Q: What does ML-r²SCAN+rVV10 with HSE06 band edges give for a TiAl (101)/zinc blende-structured SiC (110) stack?
A: The Φ_Bn is 0.47 eV.

Task: estimate the ML-r²SCAN+rVV10 with HSE06 band edges result for a W (110)/CaMoO4 (001) stack.
Answer: Φ_Bn 0.67 eV